Machine-learning estimates, not calculations

- hafnon (HfSiO4), Cd–Ag defect pair (Cd(Si)–Ag(Si)): ML-estimated HSE06 hybrid DFT E_bind ((Ag(Si)–Cd(Si)) (q = -4) from Ag(Si) (q = -2) + Cd(Si) (q = -2), energy released on pairing) -0.87 eV
- zincite (ZnO), Re–F defect pair (Re(Zn)–F(O)): ML-HSE06 hybrid DFT E_bind ((F(O)–Re(Zn)) (q = +3) from F(O) (q = +1) + Re(Zn) (q = +2), energy released on pairing) -1.28 eV
- monoclinic Ga2O3, S–P defect pair (S(O)–P(Ga)): ML-HSE06 hybrid DFT E_bind (E_F at the CBM, energy released on pairing) 0.33 eV
- CuAu-I ordered InGaAs2 (P-4m2), Na–Be defect pair (Na(i)–Be(In)), an ordered alloy: estimated HSE06 hybrid DFT E_bind ((Be(In)–Na(i)) (q = 0) from Be(In) (q = -1) + Na(i) (q = +1), energy released on pairing) 0.29 eV
- α-Al2O3 (R-3c), Cr–Si defect pair (Cr(i)–Si(Al)): ML-predicted HSE06 hybrid DFT E_bind ((Si(Al)–Cr(i)) (q = +3) from Si(Al) (q = +1) + Cr(i) (q = +2), energy released on pairing) -0.68 eV
- quartz (SiO2) (P3_221), N–F defect pair (N(i)–F(i)): ML-HSE06 hybrid DFT E_bind ((F(i)–N(i)) (q = 0) from F(i) (q = -1) + N(i) (q = +1), energy released on pairing) 2.6 eV
- tetragonal GeO2, vacancy–Sr defect pair (V(O)–Sr(Ge)): surrogate HSE06 hybrid DFT E_bind ((Sr(Ge)–V(O)) (q = 0) from Sr(Ge) (q = -2) + V(O) (q = +2), energy released on pairing) 2.92 eV
- HfZrO4 (Pc), N–In defect pair (N(O)–In(Hf)), an ordered alloy: ML-estimated HSE06 hybrid DFT E_bind ((In(Hf)–N(O)) (q = +3) from In(Hf) (q = -1) + N(O) (q = +4), energy released on pairing) 1.42 eV
- zincblende SiGe, pair made of interstitial vanadium and a Ge self-interstitial, an ordered alloy: ML-predicted HSE06 hybrid DFT E_bind (E_F at midgap, energy released on pairing) 1.16 eV
- cassiterite (SnO2), Li–Al defect pair (Li(i)–Al(Sn)): ML-predicted HSE06 hybrid DFT E_bind ((Al(Sn)–Li(i)) (q = 0) from Al(Sn) (q = -1) + Li(i) (q = +1), energy released on pairing) 0.73 eV
- Ge-I, O–O defect pair (O(i)–O(Ge)): ML-HSE06 hybrid DFT E_bind ((O(Ge)–O(i)) (q = +1) from O(Ge) (q = +1) + O(i) (q = 0), energy released on pairing) 1.03 eV
- 4H-SiC, Be–Nb defect pair (Be(i)–Nb(Si)): surrogate HSE06 hybrid DFT E_bind ((Nb(Si)–Be(i)) (q = +2) from Nb(Si) (q = 0) + Be(i) (q = +2), energy released on pairing) 0.84 eV
- β-Si3N4 (P6_3/m), Sn–P defect pair (Sn(Si)–P(Si)): surrogate HSE06 hybrid DFT E_bind (neutral pair from neutral constituents, energy released on pairing) 0.45 eV
- InGaZnO4 (P2/m), vacancy–Be defect pair (V(In)–Be(Ga)), an ordered alloy: ML-HSE06 hybrid DFT E_bind ((Be(Ga)–V(In)) (q = +1) from Be(Ga) (q = +1) + V(In) (q = 0), energy released on pairing) 0.95 eV
- rocksalt MgO, Ba–As defect pair (Ba(Mg)–As(O)): ML-estimated HSE06 hybrid DFT E_bind ((As(O)–Ba(Mg)) (q = +1) from As(O) (q = +1) + Ba(Mg) (q = 0), energy released on pairing) 0.75 eV
- bixbyite In2O3 (Ia-3), S on O's site next to interstitial Li: surrogate HSE06 hybrid DFT E_bind ((S(O)–Li(i)) (q = +7) from S(O) (q = +6) + Li(i) (q = +1), energy released on pairing) -1.64 eV